cubic GaAs(110) covered by tetragonal CsAuCl3(100) by ML-r²SCAN+rVV10 with HSE06 band edges → ΔE_v (film relative to the substrate) -0.74 eV
a-ZrO2–Ta2O5–GeO2 (43.6 mol% ZrO2, 21.2 mol% Ta2O5, 35.2 mol% GeO2) by ML-r2SCAN (remark: a learned potential made the glass) → static dielectric constant ε_0 15.4
Sr3GeO5 (P4/ncc), Li on Sr's site by ML-DD-RSH-CAM (remark: further charges may be stable) → transition level ε(0/-) measured from the VBM 2.29 eV
Mg2La/Ge(001) Schottky junction by ML-r2SCAN → interface energy per unit area -1.14 J/m^2
YInO3/YLuO3 on Ba0.5Sr0.5TiO3(001) by an ML model of a dielectric-dependent hybrid with spin–orbit coupling (remark: this method failed a lab check) → ΔE_v (first layer relative to the second layer) -0.26 eV
Zr3Ta2Ge3 (P63/mcm) by ML-r²SCAN, from the Fermi surface → average plasma frequency ω_p 2.77 eV
2L-Pt2TlSe3 by ML-r²SCAN+rVV10 (remark: this method failed a lab check) → separation energy per unit area 0.478 J/m^2
a-Al2O3–B2O3–SiO2 (36 mol% Al2O3, 24 mol% B2O3, 40 mol% SiO2) by ML-r²SCAN+rVV10 (remark: a learned potential made the glass) → mass density (ρ) 2.45 g cm⁻³
NaSrCd2GeBi (P21/m, No. 11) by ML-HSE06 → estimated energy gap 0.00 eV
ErSi/H-terminated diamond(001) Schottky junction by ML-r²SCAN with HSE06 band edges (remark: this method failed a lab check; 4f levels left out) → n-SBH 3.90 eV
BaAs2O6 (C2, No. 5) by ML-r²SCAN+rVV10 → CBM effective mass 0.56 m0
CuCr2O7 (P2/c) by ML-r2SCAN → CBM effective mass 8.9 m0